Estimates, from a fitted model

For each compound: ML-estimated band gap E_g [eV]; ML-estimated volume per atom [Å³ per atom]
CsDy2CuO4 (Cmcm) = 3.0 16.52
K0.4Tl0.6H3C2S3 = 3.1 16.88
Cs2KVS4 = 2.3 32.9
K4NH = 2.1 29.5
LuB0.92Fe0.08O3 = 3.7 11.18
Mn0.94Ti0.06HO2 = 1.9 8.64
CdSe0.22S0.78 = 2.2 25.7
LiTcO4·3H2O = 3.8 10.02
CeZn2.4Fe0.6P3 = 0.47 18.94
KMgBi0.8P0.2 (#129) = 0.19 31.5
Al1.19Sb0.81Te0.15 = 1.4 27.7
Cd1.95Zn0.05Os2O7 = 0.05 11.96
V2Zn3S8 = 1.6 20.9
Cs2Gd4Ag4S9 = 2.3 24.7
TmTlTe2 = 1.0 33.1
K2LiAlP2 = 2.2 23.0
KSn0.8Si0.2AsS5 (#55) = 2.2 25.9
Ba2O7Os2 = 0.20 14.12
RbSb0.97V0.03Se2 = 1.3 32.9
YZn3As3 = 0.58 21.1
LiBr0.25Cl0.75 = 8.2 18.30
CuZn2CeS4 = 2.0 20.2
CsRb(PS4)2 = 3.0 28.3
Nd0.22Ti0.95Ge0.05Pb0.67O3 = 3.5 12.63
Pb0.9Sn0.1S = 0.51 26.0
Fe2SiTe4 = 0.45 25.0
Lu6O13Sm2Zn = 5.1 13.82
Cs3Sb1.9Bi0.1Cl9 = 2.9 33.2
Cu2CdGeS1.4Se2.6 = 1.6 21.9
In0.9Ga0.1N = 1.1 14.98
Ba2CaP2 = 1.7 32.5
CaO6 = 2.1 14.09